Task: estimate the ML-r2SCAN meta-GGA result for the (150) facet of Ag1 Au2 Hf3 (Cmcm).
Answer: surface energy 1.63 J/m²

Q: What does ML-r2SCAN+rVV10 give for the (100) facet of Bi1 Se1 (C2/m)?
A: The surface energy is 0.24 J/m².

Task: estimate the ML-r2SCAN meta-GGA result for the (100) facet of Al1 In1 N4 Ti1 Zn1 (Pc).
Answer: surface energy 1.70 J/m²

Task: estimate the ML-r2SCAN meta-GGA result for the (0001) facet of C3 Hf3 Nb2 (P63/mcm).
Answer: surface energy 2.51 J/m²